Properties predicted by machine learning.

[ML-DFT (r2SCAN)] CaGe4Pd6 (P-6m2, No. 187): heat of formation = -0.64 eV/atom
[an ML model of the study of adsorption in HSE06 (starting from r2SCAN's structures)] Sr3Ga3TaSi2O14 (P321), (10-10) surface: H adsorption energy (HSE06) = 0.15 eV
[ML-DFT (r2SCAN)] (110)-oriented Ni7Sc surface (Fm-3m, No. 225): surface energy per unit area = 2.18 J m-2
[ML-DFT (r2SCAN)] Ga2Ir2Sr3 (Immm, No. 71): plasma frequency ωp = 3.20 eV
[ML-DFT (r2SCAN)] Ta2Ti3Co9B4 (Pmm2): heat of formation = -0.45 eV/atom
[ML-r2SCAN with HSE06 band edges] V3Ge on SiGe(110) (remark: this method failed a lab check): n-type Schottky barrier height = 0.60 eV
[ML-DFT (r2SCAN)] Cu4Ni7Zn (P-1, No. 2): heat of formation = 0.01 eV/atom
[ML-r2SCAN+U, with HSE06's ε∞] Ba2CuHfLa4O10 (Cmmm, No. 65): static dielectric constant κ = 30.7
[ML-r2SCAN+rVV10 with HSE06 band edges] orthorhombic KAs(001)/tetragonal PdS(110) interface: barrier height for holes going from KAs to PdS = 0.85 eV
[an ML model of the study of adsorption in HSE06+D4 (starting from r2SCAN's structures)] Mn3NiAs4 (P2/m), (10-1) surface: CO adsorption energy (HSE06+D4) = -0.99 eV
[ML-r2SCAN with HSE06 band edges] Ag2CsF6Ga (R-3, No. 148), Cs-site vacancy, at the allowed chemical potentials that minimize its formation energy (remark: further charges may be stable): defect formation energy E^f for a mid-gap Fermi level = 0.07 eV
[ML-r2SCAN+rVV10] Cu3GeS4 (I-42m, No. 121): bulk modulus B = 92 GPa
[ML-r2SCAN+rVV10] Ca15Hg6Sb4As2S12 (C2/m), neutral S vacancy, S-rich: E_form = 4.87 eV
[ML-r2SCAN+U] B7IIn3O13 (F-43c, No. 219): modulus of rigidity = 80 GPa
[ML-DFT (r2SCAN)] Cs2Li3GaO4 (Ibam): effective hole mass = 4.3 mₑ
[ML-DFT (r2SCAN)] BaLu2O7Se (Pnma, No. 62): effective hole mass = 3.4 mₑ